Properties predicted by machine learning for possibly hypothetical materials.

Compound	Symmetry	Case	Method	ΔE_H (RPBE) [eV]
AgIn2Ga	Amm2	(111) surface	ML-RPBE	0.4